Estimates, from a fitted model

Table. ML-estimated bandgap [eV].
CsMgP (F-43m) is 1.7
La2ZrSe5 is 1.1
EuHgGeS4 is 2.3
Ag2NiSnS4 is 1.2
Ca4RuMoO8 is 1.2
GaCuSnSe4 is 1.3
GaSbS is 1.5
Si2Ru is 0.8
Nd2Hg3S6 is 2.0
Mg0.18Mn0.82GeN2 is 2.8
Rb0.25Tl0.75CdF3 is 4.8
TaI2.7F0.3 (P-1) is 0.76
Ag1.475Cu1.475SbS4 is 1.0
Mg7Al6CdSe17 is 3.2
Ca0.96Mg0.04Ni1.79Se3 is 0.52
InTeOs is 0.38
HfS1.93Te0.07 is 1.6
CsCa0.97Tm0.03Br3 is 6.5
Pb10N3Cl3O13 is 3.1
Ga2SiS6Sn is 2.4
RbTmGe2S6 is 2.8
Rb2Er4Cu4S9 is 2.1
Sn2H6Se (P4_32_12) is 3.6
CsInSi2S6 is 3.2